Machine-learning estimates, not calculations

* monoclinic HfO2, Br-on-O substitution directly beside one Nb atom in place of a host Hf atom: ML-HSE06 binding energy for E_F pinned at the conduction band's bottom 0.63 eV
* 3C-SiC (F-43m), Ta_Si-Co_i pair: ML-estimated HSE06 binding energy (positive if they attract) (Ta_Si(+1) + Co_i(+1) + 2 e⁻ → Ta_Si–Co_i(0)) -0.04 eV